{"formula": "ScMg2Mn9", "sg": "#166", "xc": "ML-r2SCAN", "d ln μ/d ln V of the magnetic moment μ": 0.76}
{"formula": "NaNO3", "sg": "#161", "case": "neutral sodium vacancy defect, Na-rich", "xc": "ML-r2SCAN", "change in total magnetic moment [μ_B]": 1.05}
{"formula": "Sc8OsNb7O32", "sg": "C2", "xc": "ML-r2SCAN", "magnetic moment per atom [μB per atom]": 0.009}
{"formula": "Sr2Mn2Ga6Se12O39", "sg": "#31", "xc": "ML-r2SCAN", "F_vib including zero-point energy at 100 K [meV/atom]": 67.0}
{"formula": "CuAl7", "sg": "#225", "xc": "ML-r2SCAN", "reflectance at a wavelength of 650 nm [%]": 82.5}
{"formula": "Ni2Ti3Ca", "sg": "#123", "xc": "ML-r2SCAN", "percentage of solar radiation absorbed by an opaque slab [%]": 44.5}
{"formula": "AsS2", "sg": "#166", "xc": "ML-r2SCAN+rVV10", "minimum plasma frequency [eV]": 1.91}
{"formula": "Y3Pd4Ga2", "sg": "C2/m", "xc": "ML-r2SCAN", "localized surface plasmon resonance quality factor −ε1/ε2 at 633 nm": 0.63}
{"formula": "Mg4Be6Si5Sn5Sb20", "sg": "#11", "xc": "ML-r2SCAN", "total infrared absorption intensity [km/mol]": 4007}
{"formula": "CaYAgSe2S", "sg": "Cmcm", "xc": "ML-r2SCAN", "hole Fröhlich coupling constant": 1.74}
{"formula": "Na2TlKCl6", "sg": "#146", "xc": "ML-r2SCAN+rVV10 shifted to the HSE06 gap", "optical constant n at 589 nm": 1.76}
{"formula": "BaZnN2Si", "sg": "Imm2", "xc": "ML-r2SCAN", "hyperbolic spectral bandwidth Δ(ħω) [eV]": 0.435}
{"formula": "K3Fe2(AsO4)3", "sg": "#125", "xc": "ML-r2SCAN+U", "predicted derivative of the band gap with respect to ln V [eV]": -1.60}
{"formula": "cubic antiperovskite K3OI", "case": "oxygen-site fluorine", "xc": "ML-HSE06", "remark": "further charges may be stable", "(0/+) thermodynamic transition level below the conduction band edge [eV]": 0.07}
{"formula": "HI", "sg": "#63", "xc": "ML-r2SCAN shifted to the HSE06 gap + SOC", "optical constant n at 589 nm": 2.02}
{"formula": "ZnNiCrO6", "sg": "#163", "xc": "ML-r2SCAN+U shifted to the HSE06 gap", "Δn at 589 nm": 0.56}
{"formula": "TbRh2Au2", "sg": "#139", "xc": "ML-r2SCAN", "minimum plasma frequency [eV]": 3.26}
{"formula": "Ra2AcNbO6", "sg": "#12", "xc": "ML-r2SCAN shifted to the HSE06 gap", "νd": 31.2}
{"formula": "Ca4Al3Zn2Ga3Ir8", "sg": "P-4m2", "xc": "ML-r2SCAN", "absorptive part ε2 of the interband dielectric function averaged from 800 to 2500 nm": 38.4}
{"formula": "BaAgAu2Ga", "sg": "#119", "xc": "ML-r2SCAN", "density of states at the Fermi level with spin-orbit coupling [per eV per atom]": 0.377}
{"formula": "YPd7Sn2", "sg": "#139", "xc": "ML-r2SCAN", "reflectance at a wavelength of 550 nm [%]": 56.6}
{"formula": "CaCu4Zn5", "sg": "P4/mmm", "xc": "ML-r2SCAN", "density of states at the Fermi level with spin-orbit coupling [per eV per atom]": 0.363}
{"formula": "CaAg2F12", "sg": "#115", "xc": "ML-r2SCAN+rVV10", "predicted minimum vertical gap between the valence and conduction bands [eV]": 1.41}
{"formula": "NaCl-type PaN(111) on top of cubic SrTiO3(100)", "xc": "ML-r2SCAN+rVV10 with HSE06 band edges", "remark": "this method failed a lab check", "hole barrier height [eV]": 3.20}